Learned estimates of DFT results for materials that may not exist (not first-principles results):

formula  symmetry  method  predicted least direct gap [eV]
Zn2Ga2O5  #115  ML-r²SCAN  1.7
AgAlGe2O6  #15  ML-r²SCAN  2.0